crystal & symmetry & case & method & remark & result \\
\hline
Sr₂Sc₂Sn₂O & I4/mmm & - & ML-DFT (PBEsol) & - & bulk elastic modulus 56 GPa \\
junction between In₀.₂₅Ga₀.₇₅As and Al₀.₇₅Ga₀.₂₅As₀.₈₇₅P₀.₁₂₅, coherently strained to (110)-oriented In₀.₆₈₇₅Ga₀.₃₁₂₅P & - & - & ML-HSE06 + spin-orbit coupling & this method failed a lab check & valence band offset (In₀.₂₅Ga₀.₇₅As relative to Al₀.₇₅Ga₀.₂₅As₀.₈₇₅P₀.₁₂₅) 0.43 eV \\
amorphous Fe₅₅B₃₅Si₁₀ & - & - & ML-DFT (r2SCAN) & a learned potential made the glass & energy of formation ΔEf -0.04 eV atom⁻¹ \\
SrCeAsP & R3̄m & temperature: 300 & ML-r²SCAN+rVV10 & - & average LTC at room temperature excluding isotope scattering, from r2SCAN Boltzmann transport calculations 8.8 W m-1 K-1 \\
Sc₆Bi₇ & R3̄ & - & ML-DFT (PBEsol) & - & bulk elastic modulus 58 GPa \\
Hg0.375Zn0.625S/In0.6875Al0.25Ga0.0625As0.9375P0.0625 on InP(001) & - & - & ML-HSE06 + spin-orbit coupling & this method failed a lab check & conduction band offset (In₀.₆₈₇₅Al₀.₂₅Ga₀.₀₆₂₅As₀.₉₃₇₅P₀.₀₆₂₅ relative to Hg₀.₃₇₅Zn₀.₆₂₅S) 0.20 eV \\
Ti₅Ge₃–Si (111) interface & - & - & ML-r²SCAN with HSE06 band edges & this method failed a lab check & n-type Schottky barrier height 0.36 eV \\
Sr₅Rh₂Ag₂ & Cmce & (150) facet & ML-RPBE & - & H adsorption energy (RPBE) -0.55 eV \\